These calculated values have been blurred a little, so none is exact.

Applied to the vacancy-Si pair (VO–SiAl) in theta-aluminum oxide (remark: Si_Al–v_O(+3) has rearranged away from the named sites), approximate HSE06 gives the metastable charge-state transition level (+3/+2) under the CBM as about 3.07 eV.
For the vacancy-Mg pair (VO–MgHf) in m-hafnia, the approximate r²SCAN lowest calculated energy vs. the NN pair (charge 0, separation 4.52 Å) is 0.82 eV.
The E_seg at the most stable site for Ru solute in Ni at 750 K, according to approximate r²SCAN, is -0.74 eV.
The predicted association energy (neutral defects, positive if bound) for the C-B pair (C_i–B_Si) in Si (silicon), using approximate HSE06, is about 1.62 eV.
With exchange and correlation described by approximate HSE06, the charge-state transition level (+5/+3) under the CBM for Cl on O's site next to N on O's site in monoclinic ZrO2 (P21/c) (remark: Cl_O–N_O(+5) may not be converged) is about 4.0 eV.
The approximate r²SCAN data give the segregation energy from bulk Si for the Cl interstitial at the interface between Ge and the Si(110) substrate (1.59×10¹⁴ per cm²) (remark: another sort of site lies lower) as about -0.03 eV.
For the association energy (N_O[0] + N_O[0] -> (N_O-N_O)[0], positive if bound) of N on O's site next to N on O's site in Cu2O (Pn-3m), approximate r²SCAN yields 0.07 eV.
Within the approximate HSE06 approximation, the association energy (In_Si[−1] + V_Si[+1] -> (In_Si-V_Si)[0], positive if bound) for the vacancy-In pair (VSi–InSi) in Si (silicon) takes the value about 2.40 eV.
The approximate HSE06 functional places the donor ionization energy (+1/0) for Ge on In's site next to Mg on In's site in bixbyite In2O3 (Ia-3) at about 2.04 eV.
When the Si-Mg pair (SiN–MgSi) in β-silicon nitride is treated with approximate HSE06, the metastable charge-state transition level (+2/+1) referenced to the VBM is about 1.4 eV.
